Surrogate-model predictions

Calculations on B on Al's site next to interstitial C in α-Al2O3 (R-3c) with estimated HSE06 yield an association energy for B_Al(0) + C_i(0) → B_Al–C_i(0) of 1.95 eV.
With estimated HSE06, we obtain for Br on O's site next to Li on Hf's site in monoclinic HfO2 a binding energy (attraction positive) for Br_O(+1) + Li_Hf(-1) → Br_O–Li_Hf(0) of 2.68 eV.
With ML-HSE06, we obtain for one Sb atom in place of a host Zr atom and an extra Cu atom between lattice sites side by side in monoclinic ZrO2 (P21/c) a binding energy (positive if they attract) (Sb_Zr(+1) + Cu_i(+2) → Sb_Zr–Cu_i(+3)) of -0.3 eV.
With estimated HSE06, we obtain for manganese in place of one aluminum atom next to substitutional titanium on the aluminum sublattice in wurtzite AlN (P63mc) a neutral binding energy of 2.04 eV.